Approximate values from a learned model for materials that may not exist (not simulated directly)

1. Cu2MnGeF4(110) (space group No. 31), from the bulk band edges: ML-HSE06 ionization energy 5.35 eV
2. lanthanum aluminum nitride (LaAlN2) (space group No. 2), (1-10) surface plane, from the bulk band edges: ML-r2SCAN ionization energy 3.46 eV
3. MnBi7Te2H7S20(012) (space group No. 14), from the bulk band edges: ML-r2SCAN+rVV10 ionization energy 5.33 eV
4. lead metatantalate(10-11) (space group No. 166), from the bulk band edges: ML-r2SCAN ionization energy 6.85 eV
5. TiBiAsO6 (space group P-1), (010) surface, from the bulk band edges: ML-HSE06 ionization energy 7.59 eV
6. strontium aluminum tantalate(111) (space group No. 225), from the bulk band edges: ML-HSE06 ionization energy 5.22 eV
7. beryllia(10-12) (space group No. 186), from the bulk band edges: ML-HSE06 ionization energy 8.57 eV
8. copper iron chromium oxide (CuFeCrO4) (space group No. 63), (061) surface plane, from the bulk band edges: ML-r2SCAN+U ionization energy 5.49 eV